These calculated values have been blurred a little, so none is exact

HfZrO4 in Pc, F on O's site next to a vacancy of Hf, an ordered alloy / approximate HSE06 hybrid DFT (remark: the host may rearrange around F_O–v_Hf(0); F_O–v_Hf can rearrange into a lower defect; v_Hf(0) can rearrange into a lower defect; the host may rearrange around v_Hf(0); v_Hf can rearrange into a lower defect) / binding energy Eb for neutral defects (positive = bound): 5.46 eV
zinc-blende Si₀.₅Ge₀.₅, B atom occupying a Ge lattice site complexed with a B atom occupying a Si lattice site, ordered arrangement of the alloy atoms / approximate HSE06 hybrid DFT (remark: B_Si(-1) can rearrange into a lower defect) / binding energy Eb for p-type limit, EF = Ev (positive = bound): -1 eV
calcium fluoride (CaF₂) in Fm3̄m, P interstitial migration, fluorite-type, 1- charge state / approximate r2SCAN meta-GGA / (1 1 1) in-plane migration barrier: 0.8 eV
titanium dioxide (TiO₂) in I4₁/amd, Mo interstitial migration, anatase, 6+ charge state / approximate r2SCAN meta-GGA / E_mig for 3D diffusion: 1.67 eV
wurtzite GaN in P63mc, B on Ga's site next to interstitial Ga / approximate HSE06 hybrid DFT / binding energy Eb for B_Ga× + Gaᵢ• + e⁻ ⇌ (B_Ga-Gaᵢ)× (positive = bound): 3.26 eV
silicon carbide (SiC) in P6₃mc, Zn interstitial migration, 4H, neutral charge state / approximate r2SCAN meta-GGA / (0 0 1) in-plane migration barrier: 0.84 eV
monoclinic hafnium oxide, Y atom occupying a Hf lattice site complexed with an interstitial Li atom / approximate HSE06 hybrid DFT / binding energy Eb for Y_Hf′ + Liᵢ• ⇌ (Y_Hf-Liᵢ)× (positive = bound): 0.28 eV
monoclinic zirconia, Ca atom occupying a Zr lattice site complexed with a Sr atom occupying a Zr lattice site / approximate HSE06 hybrid DFT (remark: the host may rearrange around Ca_Zr–Sr_Zr(+1); a lower state of Ca_Zr–Sr_Zr(+1) may be missing; the host may rearrange around Ca_Zr–Sr_Zr(0)) / E_CBM - E(+/0): 4.39 eV
IGZO (InGaZnO₄) in P2/m, Sn atom occupying an In lattice site complexed with an O vacancy, ordered arrangement of the alloy atoms / approximate HSE06 hybrid DFT / binding energy Eb for Sn_In• + V_O•• ⇌ (Sn_In-V_O)••• (positive = bound): -1.29 eV
germanium (Ge), B substitutional complexed with a Sb substitutional / approximate HSE06 hybrid DFT / binding energy Eb for p-type limit, EF = Ev (positive = bound): 0.43 eV
alumina (Al₂O₃) in C2/m, Pd interstitial migration, θ-phase, 2+ charge state / approximate HSE06 hybrid DFT / migration energy along [0 1 0]: 1.01 eV
silicon (Si), Bi substitutional complexed with an interstitial N atom / approximate HSE06 hybrid DFT / binding energy Eb for Bi_Si• + Nᵢ′ ⇌ (Bi_Si-Nᵢ)× (positive = bound): 0.62 eV
aluminum nitride (AlN), Be atom occupying an Al lattice site complexed with an Al vacancy / approximate HSE06 hybrid DFT (remark: Be_Al–v_Al(+2) can rearrange into a lower defect; the host may rearrange around Be_Al–v_Al(+2); Be_Al–v_Al can rearrange into a lower defect; v_Al can rearrange into a lower defect) / binding energy Eb for p-type limit, EF = Ev (positive = bound): 2.11 eV
boron nitride (BN) in F4̄3m, Si atom occupying a B lattice site complexed with a B vacancy / approximate HSE06 hybrid DFT / binding energy Eb for Si_B• + V_B× ⇌ (Si_B-V_B)• (positive = bound): 0.2 eV
rutile tin dioxide in P4₂/mnm, Nb atom occupying a Sn lattice site complexed with a Sn vacancy / approximate HSE06 hybrid DFT (remark: the host may rearrange around Nb_Sn–v_Sn(0); Nb_Sn–v_Sn can rearrange into a lower defect) / E(0/2−) - E_VBM: 1.8 eV
GeO2 in P3121, Br migration by the interstitial mechanism, α-quartz, charge +1 / approximate r2SCAN meta-GGA / migration energy along [0 0 1]: 0.87 eV